Estimates, from a fitted model

For each compound: ML-estimated lattice thermal conductivity [W m⁻¹ K⁻¹]; ML-estimated formation enthalpy [eV/atom]
Ca5Al2P6 2.53 -1.19
As2Pb3S6 0.66 -0.35
Ag0.8InZn0.2Se2 0.72 -0.51
NiPtSb6 2.61 -0.29
Rb3InP2 0.83 -0.50
ZnO3 5.4 -0.66
SrCr2Cu4O6 4.30 -1.71
AlTe 4.77 -0.52